Surrogate-model predictions

- polar orthorhombic HfO2, N_O-V_O pair [0]: ML-r2SCAN activation energy for migration 2.11 eV